Properties predicted by machine learning for known or invented materials

ML-DFT-r2SCAN predicts that LaAuGe [P63mc] has a resistivity at 300 K of 99 μΩ cm.
ML-r2SCAN with HSE06 band edges gives a CuS2/O-terminated diamond(001) stack (remark: this method failed a lab check) an electron barrier of 2.3 eV.
ML-r2SCAN+rVV10 predicts that the (221) Li2ScAlS4 surface [C2, monoclinic] has an ionization potential of 5.9 eV.
ML-r2SCAN+rVV10 gives C15H12Ag2N4O6S [P-1, triclinic] an estimated band gap of 2.1 eV.